Approximate values from a learned model for known or invented materials.

When melt-quenched amorphous Se-Si-S (10 at.% Si and 9 at.% S, balance Se) is calculated with an ML model of a learned potential, the density is 3.61 g/cm³.
When melt-quenched amorphous Te-As-Se-Ga (18 at.% As, 16 at.% Se and 5 at.% Ga, balance Te) is calculated with an ML model of a learned potential, the density is 5.34 g/cm³.
When amorphous Te18Sb82 is calculated with an ML model of a learned potential, the density is 6.00 g/cm³.
When melt-quenched amorphous S-Sb-Se-Ge-Te (32 at.% Sb, 21 at.% Se, 8 at.% Ge and 6 at.% Te, balance S) is calculated with an ML model of a learned potential, the density is 4.40 g/cm³.
When melt-quenched amorphous TaSiAlON (15.6 at.% Ta, 15.3 at.% Si, 2.3 at.% Al, 54.1 at.% O and 12.7 at.% N) is calculated with an ML model of a learned potential, the density is 4.89 g/cm³.
We ran an ML model of a learned potential on melt-quenched amorphous SiAlTiON (16.8 at.% Si, 15.3 at.% Al, 5.2 at.% Ti, 53.9 at.% O and 8.8 at.% N) and found that its density is 2.73 g/cm³.
We ran an ML model of a learned potential on amorphous Ti63Si30Y7 oxide and found that its density is 3.64 g/cm³.
We ran an ML model of a learned potential on melt-quenched amorphous aluminum tantalum silicon oxide (Al0.44Ta0.38Si0.18O1.97) and found that its density is 4.63 g/cm³.
We ran an ML model of a learned potential on melt-quenched amorphous aluminum magnesium tantalum oxide (Al0.49Mg0.41Ta0.1O1.395) and found that its density is 3.73 g/cm³.
When melt-quenched amorphous SiLaTaON (32.6 at.% Si, 2.2 at.% La, 1.1 at.% Ta, 50 at.% O and 14.1 at.% N) is calculated with an ML model of a learned potential, the density is 2.89 g/cm³.
We ran an ML model of a learned potential on melt-quenched amorphous Ge-Te-Se-Sb (32 at.% Te, 20 at.% Se and 15 at.% Sb, balance Ge) and found that its density is 5.33 g/cm³.
When melt-quenched amorphous LaSiTiON (20.8 at.% La, 14.4 at.% Si, 2.6 at.% Ti, 55.9 at.% O and 6.2 at.% N) is calculated with an ML model of a learned potential, the density is 4.94 g/cm³.
When melt-quenched amorphous silicon aluminum titanium oxide (Si0.53Al0.33Ti0.14O1.835) is calculated with an ML model of a learned potential, the density is 2.48 g/cm³.
We ran an ML model of a learned potential on melt-quenched amorphous SiTaAlON (21.9 at.% Si, 8.9 at.% Ta, 3.4 at.% Al, 54.5 at.% O and 11.2 at.% N) and found that its density is 3.79 g/cm³.
When melt-quenched amorphous SiYON (21.8 at.% Si, 15.1 at.% Y, 56.8 at.% O and 6.3 at.% N) is calculated with an ML model of a learned potential, the density is 3.64 g/cm³.
When melt-quenched amorphous As-Se-Sb-Ga (28 at.% Se, 16 at.% Sb and 15 at.% Ga, balance As) is calculated with an ML model of a learned potential, the density is 5.03 g/cm³.
We ran an ML model of a learned potential on amorphous As23Ge11S66 and found that its density is 2.68 g/cm³.
We ran an ML model of a learned potential on melt-quenched amorphous SiScON (33.5 at.% Si, 1.4 at.% Sc, 57.3 at.% O and 7.8 at.% N) and found that its density is 2.37 g/cm³.
When melt-quenched amorphous Te-Se-Ge-As (27 at.% Se, 13 at.% Ge and 10 at.% As, balance Te) is calculated with an ML model of a learned potential, the density is 4.96 g/cm³.
We ran an ML model of a learned potential on melt-quenched amorphous TeAlON (19.2 at.% Te, 17.7 at.% Al, 59.3 at.% O and 3.8 at.% N) and found that its density is 4.02 g/cm³.
We ran an ML model of a learned potential on melt-quenched amorphous Sc-Y-Al-O (cation ratio Sc:Y:Al = 61:28:11) and found that its density is 4.16 g/cm³.
We ran an ML model of a learned potential on melt-quenched amorphous S-Se-Si (34 at.% Se and 19 at.% Si, balance S) and found that its density is 2.48 g/cm³.
We ran an ML model of a learned potential on melt-quenched amorphous LaSiTaON (18.8 at.% La, 11.3 at.% Si, 7.5 at.% Ta, 48 at.% O and 14.4 at.% N) and found that its density is 5.86 g/cm³.
We ran an ML model of a learned potential on amorphous Sb45Mg31Al24 oxide and found that its density is 4.00 g/cm³.
We ran an ML model of a learned potential on amorphous Sb82Y18 oxide and found that its density is 4.55 g/cm³.
We ran an ML model of a learned potential on melt-quenched amorphous yttrium aluminum silicon oxide (Y0.47Al0.45Si0.08O1.54) and found that its density is 4.06 g/cm³.
We ran an ML model of a learned potential on melt-quenched amorphous Te-As-Se (27 at.% As and 24 at.% Se, balance Te) and found that its density is 5.13 g/cm³.
When melt-quenched amorphous Se-S-As-Ga (25 at.% S, 7 at.% As and 6 at.% Ga, balance Se) is calculated with an ML model of a learned potential, the density is 3.67 g/cm³.
We ran an ML model of a learned potential on amorphous Sb78Y22 oxynitride with 27% N and found that its density is 5.18 g/cm³.
When melt-quenched amorphous silicon scandium lanthanum oxide (Si0.67Sc0.28La0.05O1.835) is calculated with an ML model of a learned potential, the density is 2.78 g/cm³.
We ran an ML model of a learned potential on melt-quenched amorphous Te-Ga-Ge (16 at.% Ga and 12 at.% Ge, balance Te) and found that its density is 5.33 g/cm³.
When melt-quenched amorphous aluminum silicon strontium oxide (Al0.41Si0.32Sr0.27O1.525) is calculated with an ML model of a learned potential, the density is 3.15 g/cm³.